# Values estimated by a neural network for known or invented materials

According to ML-r²SCAN, selenium in molybdenum at 600 K has a grain boundary segregation free energy of -1.47 eV. At the ML-r²SCAN level, S in Ta at 800 K shows a grain boundary segregation free energy of -2.30 eV. According to ML-r²SCAN, sodium in aluminum at 550 K has a grain boundary segregation free energy of -0.81 eV. At the ML-r²SCAN level, the B impurity in HCP Co at T = 550 K shows a grain boundary segregation free energy of -1.32 eV.